Estimates, from a fitted model

ML-estimated band gap [eV]:
Bi2K2O10Ti3 is 3.24
Cu2GePbS4 is 1.80
As2N (P21/c) is 1.37
BaBe2Sb2 is 0.54
Gd2KSbTe6 is 0.61
Cd0.8In2.1Ag0.07Li0.03Te4 is 1.05
Na2Hg3(SiSe4)2 is 2.27
Cs2AgIn0.76Sb0.24Br6 is 2.25
Sr2FeRuO6 is 1.13
CsNdZnS3 (Cmcm) is 3.24
CsLiS is 3.73
Sb2V2BrO9 is 2.25
CdGa2SiGeS8 is 3.31
GaO3H3 is 5.75
Sc4N2O3 is 3.06
Cu3AsS4Br (P63mc) is 1.72